Estimates, from a fitted model

Columns: ML-estimated Debye temperature [K]; ML-estimated melting point [K]; ML-estimated polycrystalline shear modulus [GPa]; ML-estimated thermal conductivity κ [W/(m K)]; ML-estimated formation energy [eV/atom]
Re5CoO5 = 373, 1797, 100, 8.5, -1.03
CoIrSbV = 269, 1533, 60, 6.2, -0.30
La3Ni1.85Zn0.15B2N2.9 = 332, 1767, 62, 13.5, -1.14
ScRh3B0.21C0.79 = 393, 1738, 90, 3.58, -0.63
K3Ni2PSb6 = 190, 864, 15, 6.1, -0.34
Ag2Ba4GeS6 = 231, 1459, 23, 0.72, -1.59
Co2H17In4N2O9P3 = 336, 758, 19, 1.55, -0.87
Hf4OPt2 = 205, 2189, 65, 2.19, -1.53
SnSb2Mo5 = 344, 1803, 80, 14.2, -0.04
Ga2V3 = 438, 1578, 80, 7.6, -0.26
Cd2Sn = 176, 522, 16, 37.8, -0.01
GeTi = 473, 1821, 77, 7.8, -0.68
Bi2Co2Nb = 200, 1114, 34, 3.39, -0.02
BiNiOP = 214, 1087, 29, 11.2, -0.73
C3Si2Y = 650, 2262, 100, 23.1, -0.41
ErFePd4 = 281, 1573, 57, 20.5, -0.60
Ir2P2Tb = 287, 2016, 67, 12.6, -1.05
Hf4Ge7 = 336, 1629, 70, 9.6, -0.60
AsPrSe = 278, 1884, 42, 1.93, -1.64
Ti2AlC0.62N0.38 = 720, 2318, 120, 30.6, -0.92
Mn0.8Li0.2 = 403, 1268, 53, 11.8, -0.05
GdCl2 [Fm-3m] = 203, 1126, 16, 1.87, -2.38
BiGe = 165, 579, 21, 13.2, 0.00
LiP2SmZn = 381, 1623, 50, 3.58, -1.06
HgPbYb = 136, 1018, 19, 12.6, -0.50
Bi2Cd2O7 = 332, 1319, 55, 2.59, -1.08
BaIn6S15Zn5 = 261, 1282, 23, 1.44, -0.95
CZn2 = 506, 1444, 90, 13.6, 0.15
SrZnGe = 294, 1314, 36, 2.79, -0.53
KMg4As3 = 297, 1491, 20, 3.23, -0.77
Pt0.97Mg0.03 = 240, 1928, 66, 52, -0.03
Bi2CuPt = 170, 937, 28, 30.1, -0.21